Estimates for ideal, clean interfaces

[surrogate r2SCAN+rVV10] P-6m2 TaN (10-10)/R-3m CuAlO2 (01-12) stack (remark: this method failed a lab check: work of separation): work of separation = 2.1 J/m²
[surrogate r2SCAN+rVV10] P-3m1 Ti2O (0001)/F-43m CuI (100) stack (remark: this method failed a lab check: work of separation): work of separation = 2.1 J/m²
[surrogate r2SCAN+rVV10] P-3m1 Sb2Te (0001)/Pnma TiSi (001) stack: work of separation = 1 J/m²
[surrogate r2SCAN+rVV10] I41/amd Mo2N (001)/Pm-3m TiIr3 (100) stack: work of separation = 4.5 J/m²
[surrogate r2SCAN+rVV10] P21/c MoO2 (10-1)/P3121 Se (10-10) stack (remark: this method failed a lab check: work of separation): work of separation = 0.3 J/m²
[surrogate r2SCAN+rVV10] R-3m KLuS2 (10-14)/Fm-3m LiI (110) stack: work of separation = 0.4 J/m²
[surrogate r2SCAN+rVV10] I4/mmm Ba4As2O (001)/R-3c CaCO3 (10-14) stack: work of separation = 0.6 J/m²
[surrogate r2SCAN+rVV10] P63/mmc Tb (10-10)/Fm-3m ThN (111) stack: work of separation = 3 J/m²
[surrogate r2SCAN+rVV10] R-3m NaRhO2 (10-14)/P63/mmc BaAgSb (11-20) stack: work of separation = 1.1 J/m²
[surrogate r2SCAN+rVV10] P6322 Ni3N(11-21) on Fm-3m PbTe(111) (remark: this method failed a lab check: work of separation): work of separation = 1.3 J/m²
[surrogate r2SCAN+rVV10] Im-3m Na (100)/P63/mmc Hf2S (0001) stack: work of separation = 1.5 J/m²
[surrogate r2SCAN+rVV10] Fm-3m Co2MnGa (111)/Pm-3m NdCd (110) stack: work of separation = 3.1 J/m²
[surrogate r2SCAN+rVV10] P-3m1 SrMg2As2(0001) on Fm-3m AgCl(100): work of separation = 1.1 J/m²
[surrogate r2SCAN+rVV10] P6/mmm CoSn (20-21)/Fm-3m Ni (100) stack: work of separation = 3.5 J/m²
[surrogate r2SCAN+rVV10] Fm-3m Th (111)/Pm-3m MgPd (110) stack: work of separation = 2.4 J/m²
[surrogate r2SCAN+rVV10] Fd-3m ScNi2 (111)/Fm-3m Au (111) stack: work of separation = 3.5 J/m²
[surrogate r2SCAN+rVV10] I4/mmm ZrH2(101) on Pnma SrGd2O4(001) (remark: this method failed a lab check: work of separation): work of separation = 1.2 J/m²
[surrogate r2SCAN+rVV10] Fm-3m Au (111)/I41/amd BaCu2O2 (100) stack (remark: this method failed a lab check: work of separation): work of separation = 1.2 J/m²
[surrogate r2SCAN+rVV10] Pm-3m Fe4N (111)/Cmc21 Si2N2O (110) stack (remark: this method failed a lab check: work of separation): work of separation = 2.6 J/m²
[surrogate r2SCAN+rVV10] P4/nmm HfSiS (001)/Pm-3m HfRu (100) stack: work of separation = 2.5 J/m²
[surrogate r2SCAN+rVV10] Ibam Ti6Ge5(010) on Pm-3m Na3OCl(110) (remark: this method failed a lab check: work of separation): work of separation = 1.8 J/m²
[surrogate r2SCAN+rVV10] P63/mmc Hf (10-11)/P-6m2 WN (0001) stack: work of separation = 5.7 J/m²
[surrogate r2SCAN+rVV10] Sr (111) bonded to Na2O (110) (remark: this method failed a lab check: a work of adhesion's change between two substrates): work of separation = 1 J/m²
[surrogate r2SCAN+rVV10] C2/m Ti8Se3 (001)/R-3m RbDyO2 (10-14) stack (remark: this method failed a lab check: work of separation): work of separation = 1.4 J/m²
[surrogate r2SCAN+rVV10] P63/mmc MnSb (10-11)/C2/c Cu6Sn5 (100) stack: work of separation = 1.7 J/m²
[surrogate r2SCAN+rVV10] Fddd TiSi2(001) on I4/mmm Ba2ZnN2(001) (remark: this method failed a lab check: work of separation): work of separation = 1.5 J/m²
[surrogate r2SCAN+rVV10] Na (110) bonded to VB (101) (remark: this method has passed no lab check, and failed one on pairs that react): work of separation = 1.4 J/m²
[surrogate r2SCAN+rVV10] Fm-3m Mg2Si(111) on P63/mmc Na3As(0001): work of separation = 0.7 J/m²
[surrogate r2SCAN+rVV10] I41/a BaMoO4 (101)/I-42d CuGaS2 (101) stack: work of separation = 0.3 J/m²
[surrogate r2SCAN+rVV10] P63/mmc Ho(10-10) on Cmcm TaB(001): work of separation = 3.5 J/m²
[surrogate r2SCAN+rVV10] Pnma PtSi (100)/P6/mmm VB2 (10-12) stack: work of separation = 3.3 J/m²
[surrogate r2SCAN+rVV10] Pnma PdGe (011)/P63/mmc Mg (0001) stack: work of separation = 1.7 J/m²